## Sc₂Pt₂Zn in Immm, #71
ML-r²SCAN results
ρ(300 K): 27 μΩ·cm

## MnZnNi₄Sb₂N₂ in P2₁/m, #11
ML-r²SCAN results
ρ(300 K): 52 μΩ·cm

## Ti₆VIr₅ in Immm, #71
ML-r²SCAN results
ρ(300 K): 31 μΩ·cm

## CaCu₂Al₂Ge₂ in P-3m1, #164
ML-r²SCAN results
ρ(300 K): 16 μΩ·cm

## CuBe₄ in I4/m, #87
ML-r²SCAN results
ρ(300 K): 6 μΩ·cm

## NiZn9 in P4/mmm
ML-r²SCAN results
ρ(300 K): 7 μΩ·cm

## Na₆Ga₂Co in R-3, #148
ML-r²SCAN results
ρ(300 K): 43 μΩ·cm

## LaNi in Pm-3m, #221
ML-GGA-PBEsol results
ρ(300 K): 30 μΩ·cm

## ordered Sr₀.₅Ca₀.₅CoSi in C2/c, #15
ML-r²SCAN results
ρ(300 K): 39 μΩ·cm

## HoPt₂Si₂ in P4/nmm, #129
ML-r²SCAN results
ρ(300 K): 33 μΩ·cm

## Sr2CaSi2N2 in P21/m
ML-r²SCAN results
ρ(300 K): 31 μΩ·cm

## Er₃Cu₆Al₂ in Im-3m, #229
ML-r²SCAN results
ρ(300 K): 64 μΩ·cm

## La₂AlSi in Pmc2₁, #26
ML-r²SCAN results
ρ(300 K): 101 μΩ·cm

## ThIr₅ in P6/mmm, #191
ML-r²SCAN results
ρ(300 K): 42 μΩ·cm

## Ta₆MnFe₅ in Immm, #71
ML-GGA-PBEsol results
ρ(300 K): 36 μΩ·cm

## Fe2CuSb in I-4m2
ML-PBEsol with spin–orbit coupling results
ρ(300 K): 23 μΩ·cm

## Ca₃Au₈Bi in P3m1, #156
ML-GGA-PBEsol results
ρ(300 K): 55 μΩ·cm

## HoTi2Cu2Pd2 in Pnma
ML-r²SCAN results
ρ(300 K): 71 μΩ·cm

## Ba₃Mn₂₁As₁₆ in Cmc2₁, #36
ML-r²SCAN results
ρ(300 K): 189 μΩ·cm

## Sc₄CrRu₅ in P4/mmm, #123
ML-r²SCAN results
ρ(300 K): 12 μΩ·cm

## PdSi₂ in P6₃/mmc, #194
ML-r²SCAN results
ρ(300 K): 19 μΩ·cm

## Nb₄BTe₅ in C2/m, #12
ML-PBEsol with spin–orbit coupling results
ρ(300 K): 109 μΩ·cm

## SrRhSn in P213
ML-r²SCAN results
ρ(300 K): 44 μΩ·cm

## Ba₃Ru₂P₄ in C2/c, #15
ML-r²SCAN results
ρ(300 K): 159 μΩ·cm